Machine-learning estimates, not calculations

compound  method  remark  W_sep [J/m^2]
Fd-3m PrPt2(100) on P-3m1 SiTe2(01-11)  ML-r²SCAN+rVV10  -  2.2
orthorhombic GeSe(001) covered by bcc W(111)  ML-r²SCAN+rVV10  this method failed a lab check: work of separation  2.6
cubic ZrC(100) covered by cubic NbC(100)  ML-r²SCAN+rVV10  -  1.8
I4/mmm MoSi2(001) on P63/mmc Ta2AlC(0001)  ML-r²SCAN+rVV10  -  4.8
bcc Nb(110) covered by ε-Cu15Si4(110)  ML-r²SCAN+rVV10  -  3.7
bcc Cr(110) covered by hexagonal LaGa2(0001)  ML-r²SCAN+rVV10  -  3.3
Fm-3m InTe(111) on P63/mmc Re(0001)  ML-r²SCAN+rVV10  -  2
monoclinic Nb6C5(11-1) covered by orthorhombic Ir2Si(001)  ML-r²SCAN+rVV10  -  4.5